orthorhombic Zn2CaS3 (Imm2, orthorhombic), temperature: 300 | ML-r²SCAN+rVV10 | isotopically pure average lattice thermal conductivity at 300 K (r2SCAN, BTE) 5 W m⁻¹ K⁻¹
monoclinic SnZnNa2S4 (Pc, monoclinic) | ML-r²SCAN+rVV10 | isotopically pure average lattice thermal conductivity at 300 K (r2SCAN, BTE) 2.0 W m⁻¹ K⁻¹
monoclinic Sn2Al3F17 (Cm, monoclinic), at 300 K | ML-DFT-r2SCAN | monoisotopic lattice thermal conductivity 3 W m⁻¹ K⁻¹
monoclinic K3HoP2O8 (P21/m, monoclinic), at 300 K | ML-DFT-r2SCAN | monoisotopic lattice thermal conductivity 1.4 W m⁻¹ K⁻¹
Li5PS (P4/mmm), at 300 K | ML-r²SCAN+rVV10 | monoisotopic lattice thermal conductivity 4 W m⁻¹ K⁻¹
orthorhombic Ti4BaN6 (Cmcm, orthorhombic), temperature: 300 | ML-DFT-r2SCAN | isotopically pure average lattice thermal conductivity at 300 K (r2SCAN, BTE) 5 W m⁻¹ K⁻¹
rhombohedral MgCd4S5 (R3m, rhombohedral), at 300 K | ML-DFT-r2SCAN | monoisotopic lattice thermal conductivity 9 W m⁻¹ K⁻¹
Rb7Si2O7(NO3) (R3), temperature: 300 | ML-DFT-r2SCAN | isotopically pure average lattice thermal conductivity at 300 K (r2SCAN, BTE) 0.6 W m⁻¹ K⁻¹
rhombohedral W3RhYO12 (R-3, rhombohedral), temperature: 300 | ML-DFT-r2SCAN | isotopically pure average lattice thermal conductivity at 300 K (r2SCAN, BTE) 1.5 W m⁻¹ K⁻¹
hexagonal MoGe3P5 (P63/mmc, hexagonal) | ML-DFT-r2SCAN | isotopically pure average lattice thermal conductivity at 300 K (r2SCAN, BTE) 45 W m⁻¹ K⁻¹
rhombohedral Co2TlScO6 (R-3m, rhombohedral) | ML-DFT-r2SCAN | isotopically pure average lattice thermal conductivity at 300 K (r2SCAN, BTE) 16 W m⁻¹ K⁻¹
monoclinic Bi4Te3S3 (Cm, monoclinic), at 300 K | ML-DFT-r2SCAN | monoisotopic lattice thermal conductivity 1.3 W m⁻¹ K⁻¹
rhombohedral TiCuO3 (R-3, rhombohedral) | ML-DFT-r2SCAN | isotopically pure average lattice thermal conductivity at 300 K (r2SCAN, BTE) 7 W m⁻¹ K⁻¹
monoclinic CoLi8N3 (C2/m, monoclinic), at 300 K | ML-DFT-r2SCAN | monoisotopic lattice thermal conductivity 4 W m⁻¹ K⁻¹
monoclinic AcHg2Te3Br (P2/m, monoclinic), temperature: 300 | ML-r²SCAN+rVV10 | isotopically pure average lattice thermal conductivity at 300 K (r2SCAN, BTE) 0.5 W m⁻¹ K⁻¹
orthorhombic Zr3Ba8Sb4Se24 (Pca21, orthorhombic), at 300 K | ML-DFT-r2SCAN | monoisotopic lattice thermal conductivity 0.5 W m⁻¹ K⁻¹
NaAlSiO4 (Cm), at 300 K | ML-DFT-r2SCAN | monoisotopic lattice thermal conductivity 4 W m⁻¹ K⁻¹
cubic Y2GeS4 (Fd-3m, cubic), at 300 K | ML-r²SCAN+rVV10 | monoisotopic lattice thermal conductivity 2.3 W m⁻¹ K⁻¹
tetragonal MgCd4O5 (I-4, tetragonal) | ML-DFT-r2SCAN | isotopically pure average lattice thermal conductivity at 300 K (r2SCAN, BTE) 8 W m⁻¹ K⁻¹
cubic SnZrBa2O6 (Fm-3m, cubic), at 300 K | ML-DFT-r2SCAN | monoisotopic lattice thermal conductivity 8 W m⁻¹ K⁻¹
orthorhombic ZrMg2O4 (Pbam, orthorhombic), at 300 K | ML-DFT-r2SCAN | monoisotopic lattice thermal conductivity 7 W m⁻¹ K⁻¹
orthorhombic SrBa2As2 (P21212, orthorhombic), at 300 K | ML-DFT-r2SCAN | monoisotopic lattice thermal conductivity 0.8 W m⁻¹ K⁻¹
monoclinic K3AmP2O8 (P21/m, monoclinic), at 300 K | ML-DFT-r2SCAN | monoisotopic lattice thermal conductivity 1.1 W m⁻¹ K⁻¹
Ba3Sc2Cu2PtO10 (C2/m), at 300 K | ML-DFT-r2SCAN | monoisotopic lattice thermal conductivity 4 W m⁻¹ K⁻¹